* Ba2CaAl4Sb3 [P-4m2, #115]: ML-r²SCAN+rVV10 visible light transmission (VLT) through a 10 nm film 29.3 %
* Ca2BO3Cl [P4/nmm]: ML-r²SCAN+rVV10 m_e* in the ab plane 0.55 m_0
* CaLa6Zn6 [Immm, #71]: ML-r²SCAN (remark: probably metallic, and in good metals electrons carry most of the heat) κ_L,min 0.441 W m⁻¹ K⁻¹
* Y2Co5InB2 [P4/mbm, #127]: ML-r²SCAN atomic volume 13.0 Å³ per atom
* ZnGe2P2 [P2], at 300 K: ML-r²SCAN+rVV10 lattice thermal conductivity 15.8 W m⁻¹ K⁻¹
* Ti9Rh3S16 [P-1, #2]: ML-r²SCAN zero-point energy (ZPE) 45.1 meV/atom
* Hf4TiAlPd12 [I-4]: ML-r²SCAN imaginary part of the dielectric constant due to interband transitions at 0.5 eV 51
* K6Fe2Se3S3 [C2/c, #15]: ML-r²SCAN CB1–CB2 separation within the CBM spin channel 0.00 eV
* Ba2ScFe4Ni7Ge3 [P-6]: ML-r²SCAN ⟨ε_2^inter⟩ (800–2500 nm) 35.3
* Ba4Zn3In [I4/mmm]: ML-r²SCAN C13 14 GPa
* VPd2Ir8 [Pcca, #54]: ML-r²SCAN color coordinate L* 89.2
* CaHf(BiO3)2 [R-3]: ML-r²SCAN+U and HSE06 refractive index 2.19